Estimates, from a fitted model

ML-estimated work function [eV]:
AuAs2, 5.08
Sr7Zn4O11, 3.70
BaGa6, 3.68
NiLa2Se4 (C2/m, monoclinic), 4.28
NaIr3, 3.43
Sc3Fe3Lu4O15, 4.36
LaB5.9682Ga0.1218, 2.88
La0.29Ca0.71B6, 2.60